These calculated values have been blurred a little, so none is exact

When the +4 state of Ti(i) in HfO2 (space group Pca21) (polar orthorhombic) is calculated with approximate HSE06, the diffusion barrier (along [0 0 1]) is 2.52 eV.
We ran approximate HSE06 on a vacancy left by a missing O atom next to the O vacancy in Hf0.5Zr0.5O2 in hafnia's polar orthorhombic form, with Hf and Zr in alternate (001) planes and found that its binding energy (positive if they attract) (v_O(-2) + v_O(-2) → v_O–v_O(-4)) is 0.5 eV.
We ran approximate HSE06 on one Si atom in place of a host Zr atom and Ti at a site normally held by Zr on neighbouring sites in m-ZrO2 (remark: the host may rearrange around Si_Zr–Ti_Zr(+2); the host may rearrange around Si_Zr–Ti_Zr(+3)) and found that its +3/+2 level, VBM-referenced is 0.19 eV.
When a complex of Ga substituting for In and Si replacing an In atom in bixbyite In2O3 is calculated with approximate HSE06, the (+2/+1) level measured from the valence band maximum is 0.13 eV.